These calculated values have been blurred a little, so none is exact

At the approximate HSE06 level, a nearest-neighbor La_Ca–V_F pair in fluorite calcium difluoride shows a (1+/0) level relative to the valence band maximum of 7.53 eV.

At the approximate HSE06 level, interstitial Sn (Sn_i) diffusion in cubic C (carbon) (Fd-3m) (diamond-cubic, charge state 0, unpaired electrons: 2) (remark: If the spin changes on the way, to 0 unpaired electrons, the barrier in r2SCAN could be as low as 5.76 eV; If the spin changes on the way, to 0 unpaired electrons, the barrier in HSE06 could be as low as 5.79 eV; In r2SCAN, in the smaller cell, this record's own spin lies at only 5.92 eV at the highest saddle of the path with 0 unpaired electrons) shows a migration barrier in all three dimensions of 6.73 eV.

According to approximate HSE06, a nearest-neighbor Si_Al–V_Al pair in alpha-aluminum(III) oxide (R-3c) (remark: Si_Al–v_Al(+3) can rearrange into a lower defect; the host may rearrange around Si_Al–v_Al(+3); Si_Al–v_Al(+2) can rearrange into a lower defect; the host may rearrange around Si_Al–v_Al(+2); Si_Al–v_Al can rearrange into a lower defect) has a (3+/2+) level relative to the valence band maximum of 0.28 eV.

According to approximate HSE06, a nearest-neighbor As_N–N_i pair in GaN (gallium mononitride) has an association energy (energy cost of separating the pair) for neutral pair from neutral constituents of -0.33 eV.

According to approximate HSE06, a nearest-neighbor V_O–V_O pair in bixbyite yttrium sesquioxide has an association energy (energy cost of separating the pair) for Fermi energy at mid-gap of -0.49 eV.

According to approximate HSE06, La on Hf's site next to W on Hf's site in monoclinic HfO2 (P21/c) (remark: some electrons of La_Hf–W_Hf(-4) may be the host's own; some electrons of W_Hf(-3) may be the host's own) has an association energy (energy cost of separating the pair) for (La_Hf–W_Hf)′′′′ formed from La_Hf′ + W_Hf′′′ of -0.01 eV.

According to approximate r2SCAN, interstitial Be (Be_i) diffusion in hexagonal SiC (carborundum) (P6_3mc) (4H, charge state +2) has a ΔE_m for migration in the (0 0 1) plane of 2.09 eV.

According to approximate HSE06, a nearest-neighbor F_i–H_i pair in bixbyite diindium trioxide (remark: F_i can rearrange into a lower defect) has an association energy (energy cost of separating the pair) for (F_i–H_i)• formed from F_i× + H_i• of 0.17 eV.

According to approximate r2SCAN, Cr migration by the interstitial mechanism in Ge (Fd-3m) (diamond-cubic, charge +1, unpaired electrons: 5) has a migration barrier in all three dimensions of 0.45 eV.

At the approximate HSE06 level, Al on Hf's site next to N on O's site in HfZrO4 (Pc) (an ordered alloy) shows a (3+/1+) level relative to the valence band maximum of 1.81 eV.

According to approximate HSE06, a nearest-neighbor Ca_Al–V_N pair in AlN (aluminium nitride) has a (2+/1+) level relative to the valence band maximum of 1.84 eV.

According to approximate HSE06, a nearest-neighbor C_N–H_i pair in sinoite (disilicon dinitride oxide) (remark: C_N–H_i(-2) is lower with its parts further apart) has a (0/2-) level relative to the valence band maximum of 5.28 eV.

According to approximate HSE06, a nearest-neighbor C_O–Sc_Zr pair in m-zirconium(IV) oxide has an association energy (energy cost of separating the pair) for Fermi energy at the conduction band edge of -1.16 eV.

According to approximate HSE06, Al on Ga's site next to Fe on Ga's site in beta-Ga2O3 (C2/m) has an association energy (energy cost of separating the pair) for (Al_Ga–Fe_Ga)• formed from Al_Ga× + Fe_Ga• of 0.07 eV.

At the approximate r2SCAN level, interstitial He (He_i) diffusion in cubic ZrN (zirconium(III) nitride) (Fm-3m) (rock-salt) shows a migration barrier in all three dimensions of 0.95 eV.

According to approximate HSE06, O vacancy in rutile TiO2 (P42/mnm) (remark: sensitive to the host's soft mode) has a (1+/0) level's depth below the conduction band minimum of 0.05 eV.

According to approximate HSE06, O_As in AlAs (aluminium arsenide) has a (0/1-) level's depth below the conduction band minimum of 0.63 eV.

According to approximate HSE06, a nearest-neighbor S_P–Te_P pair in GaP (gallium monophosphide) (remark: the host may rearrange around S_P–Te_P(0)) has a (2+/0) level's depth below the conduction band minimum of 0.47 eV.

At the approximate HSE06 level, a nearest-neighbor V_O–V_O pair in zircon-type hafnium(IV) silicate shows a (0/2-) level relative to the valence band maximum of 6.1 eV.

According to approximate HSE06, interstitial Ti (Ti_i) diffusion in cubic ZnS (zinc monosulfide) (F-43m) (zinc-blende, charge state +2, unpaired electrons: 2) has a migration barrier in all three dimensions of 1.8 eV.

According to approximate HSE06, Al on Ge's site next to F on O's site in alpha-quartz GeO2 (P3121) (remark: Al_Ge–F_O(-2) is lower with its parts further apart) has a (0/2-) level relative to the valence band maximum of 5.34 eV.

At the approximate HSE06 level, a nearest-neighbor C_Si–Sb_Si pair in Si (elemental silicon) shows an association energy (energy cost of separating the pair) for (C_Si–Sb_Si)′ formed from C_Si× + Sb_Si• + 2 e⁻ of -0.16 eV.

At the approximate HSE06 level, a nearest-neighbor In_Zn–V_Se pair in ZnSe (zinc monoselenide) shows a (1+/1-) level relative to the valence band maximum of 1.98 eV.

At the approximate HSE06 level, a nearest-neighbor S_P–H_i pair in InP (indium monophosphide) shows an association energy (energy cost of separating the pair) for (S_P–H_i)× formed from S_P• + H_i′ of 0.72 eV.